Surrogate-model predictions

## ferroelectric orthorhombic HfO2, F atom occupying an O lattice site neighboring interstitial Na
surrogate HSE06 hybrid DFT results
remark: shallow levels aren't counted
transition level above valence band (+2/0): 5.16 eV

## bixbyite In2O3 (Ia-3, #206), Cl atom occupying an O lattice site neighboring a N atom occupying an O lattice site
ML-estimated HSE06 hybrid DFT results
remark: shallow levels aren't counted
transition level above valence band (+3/+2): 1.01 eV

## α-Al2O3 (R-3c), Si on Al's site next to interstitial N
surrogate HSE06 hybrid DFT results
remark: shallow levels aren't counted
transition level above valence band (0/-2): 6.93 eV

## quartz (SiO2) (P3221, #154), Ca atom occupying a Si lattice site neighboring an O vacancy defect
ML-HSE06 hybrid DFT results
remark: shallow levels aren't counted
transition level above valence band (+1/0): 2.09 eV

## rutile GeO2 (P42/mnm), C on O's site next to S on O's site
surrogate HSE06 hybrid DFT results
remark: shallow levels aren't counted
transition level above valence band (+4/+2): 1.26 eV

## monoclinic ZrO2, interstitial C neighboring interstitial Ni
ML-estimated HSE06 hybrid DFT results
remark: shallow levels aren't counted
transition level above valence band (+2/+1): 2.76 eV

## hexagonal La2O3 (P-3m1, #164), C atom occupying a La lattice site neighboring a N atom occupying an O lattice site
ML-estimated HSE06 hybrid DFT results
remark: shallow levels aren't counted
transition level above valence band (-4/-6): 4.7 eV

## wurtzite BeO (P63mc), Zn on Be's site next to interstitial Co
ML-HSE06 hybrid DFT results
remark: shallow levels aren't counted
transition level above valence band (+3/+2): 0.59 eV

## C (Fd-3m), Ge on C's site next to Te on C's site
surrogate HSE06 hybrid DFT results
remark: shallow levels aren't counted
transition level above valence band (+2/+1): 2.67 eV

## zinc-blende GaSb (F-43m), C on Ga's site next to Se on Sb's site
ML-estimated HSE06 hybrid DFT results
remark: shallow levels aren't counted
transition level above valence band (+2/0): 0.1 eV

## diamond cubic Si, interstitial F neighboring interstitial Li
ML-estimated HSE06 hybrid DFT results
remark: shallow levels aren't counted
transition level above valence band (+2/0): 0.29 eV

## 4H-SiC (P63mc), interstitial C next to interstitial K
ML-predicted HSE06 hybrid DFT results
remark: shallow levels aren't counted
transition level above valence band (+2/+1): 0.94 eV

## cubic Cu2O (Pn-3m, #224), interstitial Be neighboring interstitial vanadium
surrogate HSE06 hybrid DFT results
remark: shallow levels aren't counted
transition level above valence band (+2/+1): 0.71 eV

## HfZrO4 (Pc), Li on Hf's site next to interstitial Na, an ordered alloy
estimated HSE06 hybrid DFT results
remark: shallow levels aren't counted
transition level above valence band (0/-2): 1.39 eV

## tetragonal ZrSiO4 (I41/amd, #141), Cl atom occupying an O lattice site neighboring a Si antisite on the O site
estimated HSE06 hybrid DFT results
remark: shallow levels aren't counted
transition level above valence band (+7/+5): 1.44 eV

## wurtzite AlN (P63mc), Mn on Al's site next to a vacancy of Al
ML-estimated HSE06 hybrid DFT results
remark: shallow levels aren't counted
transition level above valence band (-1/-2): 2.49 eV

## wurtzite GaN (P63mc), interstitial N next to interstitial Ni
surrogate HSE06 hybrid DFT results
remark: shallow levels aren't counted
transition level above valence band (+3/+2): 0.06 eV

## beta-Ga2O3, Mo atom occupying a Ga lattice site neighboring interstitial N
ML-HSE06 hybrid DFT results
remark: shallow levels aren't counted
transition level above valence band (0/-1): 3.79 eV

## wurtzite ZnO (P63mc, #186), Al atom occupying a Zn lattice site neighboring interstitial Mn
estimated HSE06 hybrid DFT results
remark: shallow levels aren't counted
transition level above valence band (+3/+2): 1.07 eV

## beta-Si3N4 (P63/m), Ca on Si's site next to P on N's site
ML-estimated HSE06 hybrid DFT results
remark: shallow levels aren't counted
transition level above valence band (+4/+3): 0.18 eV

## zinc-blende SiGe, C atom occupying a Ge lattice site neighboring a P atom occupying a Si lattice site, compositionally ordered alloy
surrogate HSE06 hybrid DFT results
remark: shallow levels aren't counted
transition level above valence band (0/-1): 0.89 eV

## cubic Y2O3 (Ia-3), N on O's site next to Se on O's site
estimated HSE06 hybrid DFT results
remark: shallow levels aren't counted
transition level above valence band (+3/+2): 1.7 eV